Estimates for ideal, clean interfaces

| compound | method | remark | work of separation [J/m²] |
|---|---|---|---|
| orthorhombic Ca₂Si(001) on a cubic Si(100) substrate | ML-predicted r²SCAN+rVV10 | - | 1.97 |
| cubic NdS(100) on a trigonal CaMg₂Sb₂(0001) substrate | ML-predicted r²SCAN+rVV10 | this method failed a lab check: work of separation | 0.82 |
| hexagonal SrPd₅(0001) on a hexagonal ThNi₂(0001) substrate | ML-predicted r²SCAN+rVV10 | - | 4.15 |
| orthorhombic FeP₂(101) on a tetragonal KrF₂(101) substrate | ML-predicted r²SCAN+rVV10 | - | 3.53 |
| orthorhombic Mg₂PN₃(100) on a monoclinic SnNb₂O₆(100) substrate | ML-predicted r²SCAN+rVV10 | - | 1.15 |
| Fm-3m NaCl(110) on Fm-3m CaS(100) | ML-predicted r²SCAN+rVV10 | - | 0.47 |
| film of Nb(110) on ζ-Fe2N-type V₂C(110) | ML-predicted r²SCAN+rVV10 | this method has passed no lab check, and failed one on pairs that react | 4.46 |
| trigonal SiO₂(10-10) on an orthorhombic BaSiN₂(010) substrate | ML-predicted r²SCAN+rVV10 | - | 1.15 |
| cubic Ag(110) on a tetragonal InGaSb₂(112) [zincblende (110)] substrate | ML-predicted r²SCAN+rVV10 | this method failed a lab check: work of separation | 1.14 |
| cubic PrPt₂(111) on a cubic ZnS(110) substrate | ML-predicted r²SCAN+rVV10 | this method failed a lab check: work of separation | 1.69 |
| rhombohedral Mo₃Te₄(11-20) on a cubic Ta₃Al₂C(110) substrate | ML-predicted r²SCAN+rVV10 | - | 1.95 |
| tetragonal CdAs₂(100) on an orthorhombic Sr₂Ge(010) substrate | ML-predicted r²SCAN+rVV10 | - | 1.51 |
| cubic Au(100) on a cubic YPt₂(111) substrate | ML-predicted r²SCAN+rVV10 | - | 3.34 |
| rhombohedral CaGa₂As₂(10-14) on a cubic KBr(110) substrate | ML-predicted r²SCAN+rVV10 | - | 0.34 |
| 4H SiC(11-20) on a cubic RbI(100) substrate | ML-predicted r²SCAN+rVV10 | - | 0.42 |
| cubic TiC(100) on a TaN(10-10) [P-62m] substrate | ML-predicted r²SCAN+rVV10 | - | 2.79 |
| film of CuZn(110) on X1 oxyorthosilicate-type La₂SiO₅(100) | ML-predicted r²SCAN+rVV10 | this method failed a lab check: a work of adhesion's change between two substrates | 0.84 |
| hexagonal Ta₂GaC(0001) on a tetragonal Ca₄P₂O(001) substrate | ML-predicted r²SCAN+rVV10 | this method failed a lab check: work of separation | 1.53 |
| film of CuPd(110) on X2 oxyorthosilicate-type Y₂SiO₅(001) | ML-predicted r²SCAN+rVV10 | this method failed a lab check: a work of adhesion's change between two substrates | 1.06 |
| Im-3m W(110) on I-42d ZnSiAs2(110) | ML-predicted r²SCAN+rVV10 | this method failed a lab check: work of separation | 2.97 |
| cubic Nb(110) on a hexagonal NiSb(10-10) substrate | ML-predicted r²SCAN+rVV10 | - | 2.53 |